Estimates for ideal, clean interfaces

With ML-estimated r2SCAN+rVV10, we obtain for rhombohedral RbTmO2(10-14) with a fcc Rh(110) overlayer (remark: this method failed a lab check: work of separation) a separation work of 1.62 J/m^2.
With ML-estimated r2SCAN+rVV10, we obtain for P-31c Ti6O(10-10) on Cmc21 MoP2(010) a separation work of 4.98 J/m^2.
With ML-estimated r2SCAN+rVV10, we obtain for cubic Laves phase NdPt2(111) with a cubic LaSn3(100) overlayer a separation work of 2.56 J/m^2.
Calculations on Pm-3m TbHg(111) on Pm-3m LaPd3(111) with ML-estimated r2SCAN+rVV10 yield a separation work of 2.37 J/m^2.
With ML-estimated r2SCAN+rVV10, we obtain for η′-Cu6Sn5(001) with a hexagonal MoC(11-20) overlayer a separation work of 2.77 J/m^2.
With ML-estimated r2SCAN+rVV10, we obtain for antifluorite Na2O(110) with an orthorhombic RuB2(110) overlayer (remark: this method failed a lab check: work of separation) a separation work of 2.48 J/m^2.
With ML-estimated r2SCAN+rVV10, we obtain for orthorhombic CsS(010) with a hexagonal Hf2S(0001) overlayer (remark: this method failed a lab check: work of separation) a separation work of 1.77 J/m^2.
Calculations on P63/mmc Os(10-10) on Fd-3m Bi2Ru2O7(100) with ML-estimated r2SCAN+rVV10 yield a separation work of 2.4 J/m^2.
With ML-estimated r2SCAN+rVV10, we obtain for hexagonal K3As(10-10) with a rhombohedral MnTiO3(01-12) overlayer a separation work of 0.73 J/m^2.
Calculations on C2/m BiS2(10-1) on Fm-3m MgO(100) with ML-estimated r2SCAN+rVV10 yield a separation work of 0.48 J/m^2.
With ML-estimated r2SCAN+rVV10, we obtain for I41md NbAs(101) on Im-3m Li(110) a separation work of 2.37 J/m^2.
With ML-estimated r2SCAN+rVV10, we obtain for tetragonal Sr4P2O(001) with a monoclinic Ta2Te3(20-1) overlayer (remark: this method failed a lab check: work of separation) a separation work of 0.63 J/m^2.
Calculations on hexagonal Ta2AlC(0001) with a hexagonal AlB2(0001) overlayer with ML-estimated r2SCAN+rVV10 yield a separation work of 6.4 J/m^2.
Calculations on Zn(0001) deposited on B-terminated Ta2B(001) with ML-estimated r2SCAN+rVV10 (remark: this method has passed no lab check, and failed one on pairs that react) yield an ideal work of separation (W_sep) of 2.32 J/m^2.
Calculations on tetragonal Zr2Ni(110) with a MAX-phase Ti2GaN(0001) overlayer with ML-estimated r2SCAN+rVV10 yield a separation work of 3.97 J/m^2.
With ML-estimated r2SCAN+rVV10, we obtain for C2/c Li3TaO4(001) on I-4 Cu2ZnGeTe4(001) a separation work of 0.77 J/m^2.